Estimates, from a fitted model

# ML-estimated thermal conductivity k [W/m·K]; ML-estimated melting point [K]; ML-estimated formation enthalpy [eV per atom]; ML-estimated highest zone-centre phonon frequency [wavenumbers]
Na₇Ga₃O₈ (sodium gallium oxide) | 3.4 1296 -1.98 696
chromium sulfide chloride | 6.5 1108 -1.16 393
AlSe₅ (aluminum selenide) | 1.4 621 -0.42 393
Ca₂.₈₃₉₇Be₀.₁₁₈₃Mn₀.₀₀₃Fe₀.₀₉₉Al₁.₉₄Si₃O₁₂ | 6.8 1916 -3.40 1005
Cu₀.₀₀₈₅Ag₀.₀₀₁₅Bi₂Se₂S | 0.9 963 -0.31 221
Cu₃NbS₃.₆₈Se₀.₃₂ | 3.1 1391 -0.70 435
N₀.₁₅C₀.₈₅ | 69 1444 0.16 1859
K6PtO4 | 1.5 1078 -1.33 525
ErSi2HO6 | 2.9 1440 -3.09 1917
FeLiSe₂ (iron lithium selenide) | 4.4 1049 -0.76 331
Hg₅H₄S₂Br₁₃ | 0.35 415 -0.47 1296
CoAs₁.₂₅Bi₀.₇₅ | 4.0 1180 -0.18 294
AlBSb4Mo2O15 | 1.7 1024 -1.97 1184
La₂ZrNiO₆ (lanthanum zirconium nickel oxide) | 2.8 2470 -3.29 714
palladium monochloride | 5.7 723 -0.47 324
Ta₀.₈Mo₁.₂C (tantalum molybdenum carbide) | 32 2735 -0.39 679
K3Bi2Cl3I6 (space group P-3m1) | 0.28 748 -1.12 217
LiEu₀.₀₈Lu₀.₉₂F₄ (lithium europium lutetium fluoride) | 4.0 1168 -4.03 520
Co₄HfP₂ (cobalt hafnium phosphide) | 4.8 1734 -0.77 426
BaSiS₃ | 1.0 1361 -1.65 615
CeNi₃Zn₂ intermetallic | 28 1402 -0.39 279
Tm₃NbO₇ (thulium niobium oxide) | 1.0 2342 -3.67 869
KCo2O3 | 5.8 1445 -1.43 652
Y₃FeInS₇ (yttrium iron indium sulfide) | 1.3 1582 -1.73 395
AuAs₂ (gold arsenide) | 15 893 -0.02 221
Ce₀.₈₄Lu₀.₁₆O₁.₉₂₅ (cerium lutetium oxide) | 7.5 2730 -3.80 537
Al0.62In0.38N | 21 2133 -1.02 768
Mg(CdP)₂ | 2.3 1227 -0.43 282
CoIr₂S₄ (cobalt iridium sulfide) | 8 1591 -0.49 393
Na4CdP2 | 2.1 1035 -0.44 338
Gd₄GeO₈ | 2.2 2249 -3.43 719
Sc0.8Yb1.2Si2O7 | 4.4 2172 -3.51 1074